* amorphous SiO2–HfO2 dielectric stack incorporating a layer of Nd–Ta–O with cation fractions of 75% Nd and 25% Ta: ML-r²SCAN (remark: a learned potential made the glass; this method failed a lab check; the HfO2 is largely crystalline) threshold shift -0.426 V
* amorphous SiO2–HfO2 dielectric stack incorporating a layer of Sm–Ti–O with cation fractions of 75% Sm and 25% Ti: ML-r²SCAN (remark: a learned potential made the glass; this method failed a lab check; the HfO2 is largely crystalline) threshold shift -0.363 V
* amorphous SiO2–HfO2 dielectric stack incorporating a layer of Te–Y–O with cation fractions of 75% Te and 25% Y: ML-r²SCAN (remark: a learned potential made the glass; this method failed a lab check; the HfO2 is largely crystalline) threshold shift -0.692 V
* amorphous SiO2/HfO2 stack with an oxide layer whose cations are 50% boron and 50% scandium at a combined areal density of 3.6×10¹⁴ cm⁻²: ML-r²SCAN (remark: a learned potential made the glass; this method failed a lab check; the HfO2 is largely crystalline) threshold shift -0.173 V